# Machine-learning estimates (not simulated directly)

ML-r2SCAN gives GaPt on amorphous HfSiO4 (remark: a learned potential made the glass; this method failed a lab check) an effective work function of 4.50 eV.